Estimated by a model fitted to DFT

Compound; Space group; Case; Method; Remark; Result
rutile SnO2; -; C in place of one O atom next to C on the Sn site; ML-predicted HSE06; shallow levels aren't counted; transition level for +2/0 relative to the VBM 2.8 eV
α-Al2O3; -; Nb on the Al sublattice adjacent to an extra Li atom between lattice sites; ML-predicted HSE06; shallow levels aren't counted; +3/+2 charge-state transition energy above the VBM 3.34 eV
wurtzite GaN; P63mc; empty N lattice site in the first coordination shell of the Na_i defect; ML-predicted HSE06; -; reaction energy gain for v_N(+1) + Na_i(+1) → v_N–Na_i(+2) -0.14 eV
zinc-blende SiGe; -; Cu atom at an interstitial site beside a missing Ge atom, an ordered alloy; ML-HSE06; -; binding energy of the neutral pair 2.27 eV